Estimated by a model fitted to DFT

| Formula | Space group | Case | Method | Remark | Result |
|---|---|---|---|---|---|
| wurtzite AlN | - | Sr occupying one Al site with the Mn_Al substitutional defect as its nearest neighbour | ML-predicted HSE06 | shallow levels aren't counted | ε(+2/+1) measured down from the conduction band edge 5.34 eV |
| 4H-SiC | P63mc | K on C's site next to interstitial F | estimated HSE06 | shallow levels aren't counted | 0/-1 thermodynamic level below the CBM 1.28 eV |
| monoclinic HfO2 | - | single Cu atom replacing Hf and Ni at an interstitial site side by side | ML-predicted HSE06 | shallow levels aren't counted | charge transition level (+1/0) below the conduction band minimum 3.92 eV |
| quartz-type GeO2 | - | Mo in place of one Ge atom next to Si at a Ge site | ML-estimated HSE06 | shallow levels aren't counted | ε(+1/0) measured down from the conduction band edge 2.32 eV |